K vacancy in K2Ca6Si4O15 (P2/c) (in the growth that favours it most) was studied in ML-r2SCAN with HSE06 band edges (remark: further charges may be stable), where its formation energy with the Fermi level at midgap equals -0.51 eV.
Sn_Bi in monoclinic BiInTeS₂ (P2₁/m) (in the growth that favours it most) was studied in ML-r2SCAN+rVV10 with HSE06 band edges (remark: further charges may be stable), where its formation energy with the Fermi level at midgap equals 0.38 eV.
V_Se in hexagonal MoSeS (P-6m2) (in the growth that favours it most) was studied in ML-r2SCAN+rVV10 with HSE06 band edges (remark: further charges may be stable), where its formation energy with the Fermi level at midgap equals 1.42 eV.
Within ML-r2SCAN+rVV10 with HSE06 band edges, V_S in monoclinic BiAlTeS₂ (P2₁/m) (in the growth that favours it most) (remark: further charges may be stable) is found to have a formation energy with the Fermi level at midgap of 0.85 eV.
Within ML-r2SCAN with HSE06 band edges, Bi on Sb's site in YPdSb (F-43m) (in the growth that favours it most) (remark: further charges may be stable) is found to have a formation energy with the Fermi level at midgap of 0.02 eV.
V_O in monoclinic ordered Zr₀.₅Ti₀.₅O₂ (C2) (in the growth that favours it most) was studied in ML-r2SCAN with HSE06 band edges (remark: further charges may be stable), where its formation energy with the Fermi level at midgap equals -1.35 eV.
Interstitial F in Ca3AlN3 (P21/c) (in the growth that favours it most) was studied in ML-r2SCAN with HSE06 band edges (remark: further charges may be stable), where its formation energy with the Fermi level at midgap equals 1.64 eV.
Sr on Nb's site in Li3Sr2NbN4 (Pnnm) (in the growth that favours it most) was studied in ML-r2SCAN with HSE06 band edges (remark: further charges may be stable), where its formation energy with the Fermi level at midgap equals 3.26 eV.
Within ML-r2SCAN+rVV10 with HSE06 band edges, Y on Zn's site in Zn4TeSe3 (P-43m) (in the growth that favours it most) (remark: further charges may be stable) is found to have a formation energy with the Fermi level at midgap of 1.24 eV.
Cu vacancy in AgCuCdSiSe4 (I-4) (in the growth that favours it most) was studied in ML-r2SCAN+rVV10 with HSE06 band edges (remark: further charges may be stable), where its formation energy with the Fermi level at midgap equals 0.14 eV.
Ga_S in orthorhombic calcium gallium sulfide CaGa₄S₇ (Pmn2₁) (in the growth that favours it most) was studied in ML-r2SCAN with HSE06 band edges (remark: further charges may be stable), where its formation energy with the Fermi level at midgap equals 2.02 eV.
Li_Zn in monoclinic ZnGeAsP (Cc) (in the growth that favours it most) was studied in ML-r2SCAN with HSE06 band edges (remark: further charges may be stable), where its formation energy with the Fermi level at midgap equals 0.25 eV.
Within ML-r2SCAN with HSE06 band edges, Zr_Sc in trigonal scandium gallium sulfide ScGa₃S₆ (P-31c) (in the growth that favours it most) (remark: further charges may be stable) is found to have a formation energy with the Fermi level at midgap of -0.02 eV.
Within an ML model of the study of a defect (r2SCAN, against HSE06's band edges), interstitial H in Sc2Si2O7 (Fd-3m) (remark: further charges may be stable) is found to have a defect formation energy E_f (E_F at midgap, most favorable chemical potentials) of 1.81 eV.
Within an ML model of the study of a defect (r2SCAN, against HSE06's band edges), Iᵢ in triclinic indium tin oxide In₄Sn₃O₁₂ (P-1) (remark: further charges may be stable) is found to have a defect formation energy E_f (E_F at midgap, most favorable chemical potentials) of 5.03 eV.
Within ML-r2SCAN with HSE06 band edges, Sr on Ag's site in Ag2ZnGeSe4 (I-4) (in the growth that favours it most) (remark: further charges may be stable) is found to have a formation energy with the Fermi level at midgap of 1.15 eV.